Machine-learning estimates, not calculations

{"formula": "P4/mmm NbIr(101) on P4/mmm MnGa(001)", "xc": "ML-r2SCAN+rVV10", "ideal work of separation [J m⁻²]": 4.28}
{"formula": "rock-salt NbN(100) with an orthorhombic BiTi8O7(010) overlayer", "xc": "ML-r2SCAN+rVV10", "ideal work of separation [J m⁻²]": 2.16}
{"formula": "CuAl2-structured Ta2B(101)/Rh(001) interface", "xc": "ML-r2SCAN+rVV10", "remark": "this method has passed no lab check, and failed one on pairs that react", "ideal work of separation [J m⁻²]": 5.7}
{"formula": "P63/mmc PtSn(10-10) on I-42m Ag2ZnSnS4(103)", "xc": "ML-r2SCAN+rVV10", "remark": "this method failed a lab check: work of separation", "ideal work of separation [J m⁻²]": 1.02}
{"formula": "cubic Pd3Sn(111) with a cubic LaMg(100) overlayer", "xc": "ML-r2SCAN+rVV10", "ideal work of separation [J m⁻²]": 2.69}
{"formula": "CrSi2-type NbGe2(0001) with a hexagonal YCu5(11-21) overlayer", "xc": "ML-r2SCAN+rVV10", "ideal work of separation [J m⁻²]": 3.04}
{"formula": "hexagonal Ti2GaC(0001) with a cubic ZrB12(100) overlayer", "xc": "ML-r2SCAN+rVV10", "ideal work of separation [J m⁻²]": 5.07}
{"formula": "orthorhombic CaH2(001) with a rhombohedral KSmS2(10-14) overlayer", "xc": "ML-r2SCAN+rVV10", "ideal work of separation [J m⁻²]": 0.55}